Machine-learning estimates, not calculations

TiO2 (space group I41/amd), migration of interstitial manganese, anatase, charge +2 by ML-estimated r2SCAN => migration enthalpy 0.82 eV
quartz-type GeO2, Te interstitial [+2] by ML-predicted HSE06 => migration barrier 0.92 eV